* amorphous Ge0.7Y0.3O1.85/GaN stack: ML-r²SCAN with hybrid band edges (remark: a learned potential made the glass; this method failed a lab check) conduction band offset (CBO, barrier for electrons) 1.18 eV
* HgY4Te5 (No. 87): ML-r²SCAN+rVV10 G 25.2 GPa
* ZnWO4 (P-1): ML-GW (G0W0 from r²SCAN) estimated E_g 6.18 eV
* CuGeSeS (P-1): ML-r²SCAN+D4 estimated E_g 0.40 eV
* SnMgNa2F6 (No. 225): ML-r²SCAN m_e* 0.90 mₑ
* Lu6As4O15 (C2/c): ML-r²SCAN compression modulus 88 GPa
* MnIrSn (Pnma), (201) surface: ML-r²SCAN γ_surf 1.28 J/m^2
* HfS2 (0001)/La2Zr2O7 (110) interface: ML-r²SCAN+rVV10 with HSE06 band edges E_v(HfS2) - E_v(La2Zr2O7) -0.07 eV